{"formula": "BiYO₃", "sg": "Pnma", "case": "zirconium at the yttrium position", "xc": "ML-r2SCAN with HSE06 band edges", "remark": "further charges may be stable", "transition level above valence band (+1/0) [eV]": 2.99}
{"formula": "MgGeO₃", "sg": "C2/c", "case": "magnesium diffusing interstitially, ion charge: 2, path: the easiest", "xc": "ML-HSE06 on a learned potential's paths", "migration barrier [eV]": 0.86}
{"formula": "Rh3Ge", "sg": "Pmmn", "case": "(001) surface", "xc": "ML-DFT (PBEsol)", "surface energy [J/m²]": 1.96}
{"formula": "Ir(001)/AlN(10−10)", "xc": "ML-r2SCAN+rVV10 with HSE06 band edges", "electron barrier [eV]": 3.44}
{"formula": "BaAg₂SnTeS₃", "sg": "P1", "case": "(100) slab", "xc": "an ML model of the study of adsorption in HSE06+D4 (starting from r2SCAN+rVV10's structures)", "adsorption energy of S by HSE06+D4 [eV]": 0.30}
{"formula": "Dy₄S₃O₃", "sg": "P6₃/mcm", "xc": "ML-r2SCAN and HSE06", "electronic permittivity": 5.24}
{"formula": "Pb₆Sb₂O₁₃", "sg": "Imm2", "xc": "ML-r2SCAN meta-GGA", "estimated band gap [eV]": 1.36}
{"formula": "amorphous aluminum lithium titanium oxide (Li/(Al+Li+Ti) = 0.37, Ti/(Al+Li+Ti) = 0.08)", "xc": "ML-r2SCAN meta-GGA", "remark": "a learned potential made the glass", "static dielectric constant": 8.9}